Throughout this document, values are a machine-learned model's estimates of what the named functional would produce, not calculations or measurements. Some random noise has been added.

Q: What is the estimated HSE06 pair binding energy for the Mg-on-Ge substitution next to Hf at a site normally held by Ge in SiGe (remark: all defects neutral)? A: about 0.7 eV.
The estimated HSE06 data give the neutral complex binding energy for the 1NN complex of an extra Fe atom between lattice sites with the Re_Si substitutional defect in silicon as 1.8 eV.
If you need the binding energy (energy released when two neutral defects form a neutral pair) for the Al interstitial and one Zr atom in place of a host Si atom on neighbouring sites in Si (Fd-3m), estimated HSE06 gives about 1.2 eV.
Method: estimated HSE06; property: binding energy; structure: one Ag atom in place of a host Ge atom adjacent to the O_i defect in germanium (remark: all defects neutral); value: 0.3 eV.
According to estimated HSE06, the binding energy (cost of moving the two defects far apart, all species neutral) for the nearest-neighbour pair of Nb substituting for Ge and Cl occupying one Ge site in Ge (Fd-3m) equals 1.8 eV.
Density functional theory with estimated HSE06 puts the pair binding energy (neutral charge states, negative if unbound) for Hf on the Si sublattice directly beside the Se_Si substitutional defect in silicon at 1.61 eV.
The short answer is that the estimated HSE06 trap binding energy (last interstitial only, all species neutral, positive if trapped) for an extra Mo atom between lattice sites bound to the vacancy-dopant cluster Mg2V in silicon is 2.19 eV.
